According to ML-DD-RSH-CAM, an As antisite on the Al site (As<sub>Al</sub>) in ordered In<sub>0.75</sub>Al<sub>0.25</sub>As (#215) (remark: further charges may be stable) has a transition level above valence band (+1/0) of 0.9 eV. At the ML-DD-RSH-CAM level, an O antisite on the F site (O<sub>F</sub>) in samarium oxyfluoride (#166) (remark: further charges may be stable; 4f levels left out) shows a transition level above valence band (+1/0) of 1.4 eV. According to ML-r²SCAN+rVV10 with HSE06 band edges, Si on Mg's site in MgHgCd2Se4 (I-42m) (remark: further charges may be stable) has a transition level above valence band (+1/0) of 1.5 eV. At the ML-HSE06 hybrid DFT level, F at the O position (F<sub>O</sub>) in Cs<sub>2</sub>GeO<sub>4</sub>Ru (#190) (remark: further charges may be stable) shows a transition level above valence band (+1/0) of 1.4 eV. At the ML-HSE06 hybrid DFT level, Sm at the Sr position (Sm<sub>Sr</sub>) in As<sub>2</sub>SiSr (#122) (remark: further charges may be stable; 4f levels left out) shows a transition level above valence band (+1/0) of 1.2 eV. According to ML-r²SCAN with HSE06 band edges, O at the N position (O<sub>N</sub>) in magnesium zirconium nitride (MgZrN<sub>2</sub>) (#141) (remark: further charges may be stable) has a transition level above valence band (+1/0) of 1.6 eV. At the ML-r²SCAN+rVV10 with HSE06 band edges level, Ta at the Mo position (Ta<sub>Mo</sub>) in molybdenum disulfide (#194) (remark: further charges may be stable) shows a transition level above valence band (+1/0) of 0.0 eV. According to ML-HSE06 hybrid DFT, Al at the Zn position (Al<sub>Zn</sub>) in silver zinc indium sulfide (AgZn<sub>3</sub>InS<sub>5</sub>) (#1) (remark: further charges may be stable) has a transition level above valence band (+1/0) of 2.4 eV. According to ML-DD-RSH-CAM, Si on O's site in SiO2 (I-42d) (remark: further charges may be stable) has a transition level above valence band (+1/0) of 5.2 eV. At the ML-HSE06 hybrid DFT level, Nd at the Zn position (Nd<sub>Zn</sub>) in ordered Mg<sub>0.25</sub>Zn<sub>0.75</sub>O (#31) (remark: further charges may be stable; 4f levels left out) shows a transition level above valence band (+1/0) of 3.2 eV. According to ML-DD-RSH-CAM, C on P's site in CuP2AlSe4 (I-42m) (remark: further charges may be stable) has a transition level above valence band (+1/0) of 0.3 eV. According to ML-HSE06 hybrid DFT, Cr at the Cu position (Cr<sub>Cu</sub>) in Cu<sub>2</sub>Ga<sub>2</sub>S<sub>3</sub>Se (#5) (remark: further charges may be stable) has a transition level above valence band (+1/0) of 0.9 eV. At the ML-HSE06 hybrid DFT level, Cr at the Mg position (Cr<sub>Mg</sub>) in magnesium mercury sulfide (MgHg<sub>2</sub>S<sub>3</sub>) (#36) (remark: further charges may be stable) shows a transition level above valence band (+1/0) of 1.1 eV. At the ML-HSE06 hybrid DFT level, Cl at the O position (Cl<sub>O</sub>) in ferroelectric orthorhombic zirconia (remark: further charges may be stable) shows a transition level above valence band (+1/0) of 5.0 eV. At the ML-HSE06 hybrid DFT level, a N vacancy defect (Vac<sub>N</sub>) in calcium thiocyanate (#15) (remark: further charges may be stable) shows a transition level above valence band (+1/0) of 2.1 eV. At the ML-DD-RSH-CAM level, Ta at the Pt position (Ta<sub>Pt</sub>) in platinum selenide (PtSe) (#135) (remark: further charges may be stable) shows a transition level above valence band (+1/0) of 1.2 eV. At the ML-r²SCAN with HSE06 band edges level, Zn on Li's site in Li2S2O7 (P-1) (remark: further charges may be stable) shows a transition level above valence band (+1/0) of 5.3 eV. At the ML-r²SCAN with HSE06 band edges level, La on Sr's site in Sr2YTaO6 (P21/c) (remark: further charges may be stable) shows a transition level above valence band (+1/0) of 5.0 eV. At the ML-r²SCAN with HSE06 band edges level, N on O's site in KAsB2O6 (Pmn21) (remark: further charges may be stable) shows a transition level above valence band (+1/0) of 0.8 eV. At the ML-r²SCAN+rVV10 with HSE06 band edges level, La at the Hg position (La<sub>Hg</sub>) in Cu<sub>2</sub>HgSeSiTe<sub>3</sub> (#8) (remark: further charges may be stable) shows a transition level above valence band (+1/0) of 0.7 eV. At the ML-r²SCAN with HSE06 band edges level, a native Mg interstitial (Mg<sub>i</sub>) in strontium calcium magnesium oxide (SrCaMgO<sub>3</sub>) (#214) (remark: further charges may be stable) shows a transition level above valence band (+1/0) of 5.1 eV. At the ML-HSE06 hybrid DFT level, Se vacancy in Cs8Te3Se (C2/m) (remark: further charges may be stable) shows a transition level above valence band (+1/0) of 2.1 eV. At the ML-r²SCAN with HSE06 band edges level, Pd at the O position (Pd<sub>O</sub>) in manganese cobalt oxide (MnCo<sub>2</sub>O<sub>4</sub>) (#62) (remark: further charges may be stable) shows a transition level above valence band (+1/0) of 1.3 eV. According to ML-HSE06 hybrid DFT, Li at the Cd position (Li<sub>Cd</sub>) in cadmium beryllium telluride (CdBeTe<sub>2</sub>) (#122) (remark: further charges may be stable) has a transition level above valence band (+1/0) of 0.0 eV.